Output of a DFT surrogate for possibly hypothetical materials (not simulated directly):

W3Ba on amorphous HfO2 with 7 O/nm² between them by ML-r2SCAN (remark: a learned potential made the glass) -> unrelaxed work of adhesion 2.4 J/m^2
Hf<sub>3</sub>Be electrode on a-HfSiO<sub>4</sub> by ML-r2SCAN (remark: a learned potential made the glass) -> unrelaxed work of adhesion 3.0 J/m^2
Sr3Au on amorphous HfO2 with 2 O/nm² between them by ML-r2SCAN (remark: a learned potential made the glass) -> unrelaxed work of adhesion 2.6 J/m^2
Ga3Al on amorphous SiO2 by ML-r2SCAN (remark: a learned potential made the glass) -> unrelaxed work of adhesion 0.4 J/m^2
crystalline HfWC<sub>2</sub> electrode on a-ZrO<sub>2</sub>, interfacial oxygen 7 nm⁻² by ML-r2SCAN (remark: a learned potential made the glass) -> unrelaxed work of adhesion 3.1 J/m^2
HfNi electrode on a-ZrO<sub>2</sub> by ML-r2SCAN (remark: a learned potential made the glass) -> unrelaxed work of adhesion 3.8 J/m^2
crystalline ZrTc on amorphous ZrO2 by ML-r2SCAN (remark: a learned potential made the glass) -> unrelaxed work of adhesion 4.1 J/m^2
crystalline Mo<sub>3</sub>Ru electrode on a-HfO<sub>2</sub> by ML-r2SCAN (remark: a learned potential made the glass) -> unrelaxed work of adhesion 2.7 J/m^2
crystalline NiRh electrode on a-HfO<sub>2</sub> by ML-r2SCAN (remark: a learned potential made the glass) -> unrelaxed work of adhesion 1.5 J/m^2
crystalline NbZr on amorphous HfSiO4 by ML-r2SCAN (remark: a learned potential made the glass) -> unrelaxed work of adhesion 2.7 J/m^2
crystalline AgTi on amorphous HfO2 with 2 O/nm² between them by ML-r2SCAN (remark: a learned potential made the glass) -> unrelaxed work of adhesion 3.3 J/m^2
crystalline Zr3Hf on amorphous HfSiO4 with 7 O/nm² between them by ML-r2SCAN (remark: a learned potential made the glass) -> unrelaxed work of adhesion 1.9 J/m^2
crystalline HfBi electrode on a-ZrO<sub>2</sub> by ML-r2SCAN (remark: a learned potential made the glass) -> unrelaxed work of adhesion 2.3 J/m^2
crystalline SnWN<sub>2</sub> electrode on a-HfO<sub>2</sub> by ML-r2SCAN (remark: a learned potential made the glass) -> unrelaxed work of adhesion 1.2 J/m^2
Be<sub>3</sub>Cr electrode on a-HfO<sub>2</sub> by ML-r2SCAN (remark: a learned potential made the glass) -> unrelaxed work of adhesion 3.3 J/m^2
La<sub>3</sub>Zr electrode on a-HfO<sub>2</sub> by ML-r2SCAN (remark: a learned potential made the glass) -> unrelaxed work of adhesion 3.2 J/m^2